ML-r2SCAN meta-GGA predicts that Mn2MoIn (space group No. 225) has an elastic shear modulus of 47.6 GPa.
ML-r2SCAN meta-GGA gives the (111) surface of Ba3HfO5 (space group P4/mmm) (from the bulk band edges) a valence band maximum below the vacuum level of 3.16 eV.
ML-r2SCAN meta-GGA gives Y2PtSe4 (space group No. 96) (remark: without LO-TO splitting) a maximum zone-center phonon frequency (no LO-TO splitting) of 246 cm-1.
ML-r2SCAN meta-GGA predicts that Al in Pt at 500 K has a grain boundary segregation free energy of -0.03 eV.
ML-r2SCAN meta-GGA predicts that amorphous Si66Al29Ti5 oxide (remark: a learned potential made the glass) has an estimated electronic band gap taking tail states into account of 3.42 eV.
ML-r²SCAN+rVV10 with HSE06 band edges predicts that Li(110) (Im-3m) deposited on RbLuO2(0001) (R-3m) (remark: this method failed a lab check) has a barrier height ΦBn of 4.49 eV.
ML-r2SCAN meta-GGA predicts that metallic lead (space group No. 227) has an average linear thermal expansivity at T = 300 K of 14.8 ×10⁻⁶ K⁻¹.
ML-r2SCAN meta-GGA gives BiHf/a-HfSiO4 (remark: a learned potential made the glass) a W_sep (unrelaxed) of 0.55 J m⁻².
ML-r2SCAN meta-GGA predicts that Sr2La2ZnPd5Rh (space group No. 8) has a formation enthalpy of -0.70 eV/atom.
ML-r²SCAN+rVV10 gives the neutral In vacancy (VIn) in In8SbAs7 (space group No. 216) (In-rich conditions) a formation energy E_f of 3.19 eV.
ML-r2SCAN meta-GGA gives the (001) surface of CaTiGa2 (space group P4/mmm) a surface energy γ of 0.83 J m⁻².
ML-DD-RSH-CAM gives H at an interstitial site (H_i) in PbTi3O7 (space group No. 11) (remark: further charges may be stable) an acceptor ionization energy (0/−) of 3.78 eV.
ML-r²SCAN+U predicts that Sr7Ge(HO3)6 (space group No. 2) has a formation enthalpy of -2.02 eV/atom.
ML-r²SCAN with HSE06 band edges predicts that a F-on-Cd antisite defect (FCd) in CaCdH4NF5 (space group No. 62) (growth conditions giving the lowest defect formation energy) (remark: further charges may be stable) has an energy of defect formation with the Fermi level at the gap centre of 2.32 eV.
ML-r²SCAN+U predicts that a VSiBr6(10-14) slab (space group No. 148) (from the bulk band edges) has a valence band maximum below the vacuum level of 6.30 eV.
ML-HSE06 hybrid DFT predicts that KBaSr2AsPdPt (space group No. 123) has an estimated band gap Eg of 0.00 eV.
ML-r²SCAN+rVV10 gives Ca0.38Si0.36Mg0.26O0.44N0.61 glass (remark: a learned potential made the glass) an E_form of -1.99 eV/atom.
ML-r2SCAN meta-GGA predicts that a single platinum impurity atom in scandium (space group No. 223) has a ΔH_sol (elemental solute reference) of -2.60 eV.
ML-HSE06 + spin-orbit coupling gives an AlAs1−xSbx (x = 0.875)/InAs1−xSbx (x = 0.0625) heterostructure, coherently strained to (001)-oriented Al0.75Ga0.25Sb (remark: this method failed a lab check) a conduction band lineup (InAs0.9375Sb0.0625 measured from AlAs0.125Sb0.875) of -1.37 eV.
ML-r²SCAN+rVV10 predicts that (HfO2)0.815(Y2O3)0.087(WO3)0.098 glass (remark: a learned potential made the glass) has an E_form of -3.58 eV/atom.
ML-r2SCAN meta-GGA gives Si0.69La0.31O0.74N0.74 glass (remark: a learned potential made the glass) an ε(0) of 13.5.
ML-r2SCAN meta-GGA gives a HSbO3(110) slab (space group No. 14) a valence band maximum below the vacuum level of 8.29 eV.
ML-r2SCAN meta-GGA gives Zr2NiSi4SbTe (space group Cmmm) (remark: without LO-TO splitting) a maximum zone-center phonon frequency (no LO-TO splitting) of 404 cm-1.
ML-r²SCAN+rVV10 gives La2Re2H3O8F (space group No. 2) a valence-band hole effective mass of 11.9 m_e.
ML-r2SCAN meta-GGA predicts that Ho4PdZn3 (space group No. 123) has an elastic shear modulus of 37.6 GPa.
ML-r2SCAN meta-GGA gives SrPtAl (space group No. 62) (remark: without LO-TO splitting) a maximum zone-center phonon frequency (no LO-TO splitting) of 276 cm-1.
ML-r²SCAN+rVV10 predicts that CaP3NOF18 (space group No. 1) (remark: without LO-TO splitting) has a maximum zone-center phonon frequency (no LO-TO splitting) of 1374 cm-1.
ML-HSE06 hybrid DFT predicts that the (110) surface of TlGaO2 (space group Ima2) (from the bulk band edges) has a valence band maximum below the vacuum level of 5.99 eV.
ML-HSE06 + spin-orbit coupling gives an Al0.0625Ga0.9375As0.625P0.375/In0.6875Al0.25Ga0.0625P heterostructure, coherently strained to (001)-oriented InAs0.156P0.844 (remark: this method failed a lab check) a conduction band lineup (In0.6875Al0.25Ga0.0625P measured from Al0.0625Ga0.9375As0.625P0.375) of 0.23 eV.
ML-r²SCAN+rVV10 gives a Fr3SeICl16(10-1) slab (space group No. 14) a surface energy γ of 0.18 J m⁻².
ML-HSE06 hybrid DFT predicts that the F vacancy (VF) in Te32H28F6P8O4Zn (space group No. 2) (remark: further charges may be stable) has an acceptor ionization energy (0/−) of 0.79 eV.
ML-r²SCAN+rVV10 and PBEsol+U predicts that Li2BaTe2 (space group P-3m1) has a static dielectric constant ε0 of 9.9.